Rough figures, taken from calculations and perturbed at random

Calculations on the Cd-on-Ga substitution in the first coordination shell of Li at a site normally held by Ga in wurtzite GaN (P63mc) with approximate HSE06 yield a ε(-2/-3) above the valence band maximum of 1.37 eV.

With approximate HSE06, we obtain for substitutional La on the Hf site next to substitutional C on the O site in ferroelectric orthorhombic HfO2 a transition level above valence band (0/-1) of 3.01 eV.

With approximate HSE06, we obtain for one Ti atom in place of a host Hf atom paired with Y at a site normally held by Zr at nearest-neighbour distance in Hf0.5Zr0.5O2 in hafnia's polar orthorhombic form, with Hf and Zr in alternate (001) planes a location of ε(0/-1) above the valence band edge of 0.64 eV.

Calculations on the In monovacancy as a nearest neighbour of a vacancy on the O sublattice in bixbyite In2O3 with approximate HSE06 (remark: the host may rearrange around v_In–v_O(+3); the host may rearrange around v_In–v_O(+2)) yield a transition level above valence band (+3/+2) of 0.69 eV.

With approximate HSE06, we obtain for Al on Si's site next to N on O's site in hafnon (HfSiO4) (remark: the host may rearrange around Al_Si–N_O(+2)) a location of ε(+2/-1) above the valence band edge of 2.45 eV.

Calculations on an Y_Al substitution in alpha-Al2O3 (R-3c) with approximate HSE06 (remark: at or just beyond a band edge in HSE06) yield a 0/-1 thermodynamic level (from VBM) of 8.64 eV.

With approximate HSE06, we obtain for lithium on the aluminum site paired with substitutional magnesium on the aluminum sublattice in wurtzite AlN a +1/0 thermodynamic level (from VBM) of -0.01 eV.

With approximate HSE06, we obtain for Ca on Y's site next to Ge on Y's site in cubic Y2O3 (Ia-3) a +1/0 level relative to the VBM of 1.1 eV.